## tetragonal TmWY(001) surface (P4/nmm)
ML-r2SCAN results
work function: 3.01 eV

## tetragonal Ca3Al6Zn11Ge6Rh3(102) surface (P4mm)
ML-r2SCAN results
work function: 4.09 eV

## monoclinic BaCaNi(10-1) surface (C2/m)
ML-r²SCAN+rVV10 results
work function: 2.48 eV

## Sr3Au2Ge4 (C2/m), (100) surface
ML-r2SCAN results
work function: 2.61 eV

## cubic AlSn(100) surface (F-43m)
ML-r2SCAN results
work function: 4.45 eV

## BaPdCuGe2 (I-4m2), (116) surface
ML-r2SCAN results
work function: 3.28 eV

## rhombohedral Sr4AuO6(10-11) surface (R-3c)
ML-r2SCAN results
work function: 3.55 eV

## tetragonal Ca5Bi4Se(100) surface (P42/nmc)
ML-r2SCAN results
work function: 3.67 eV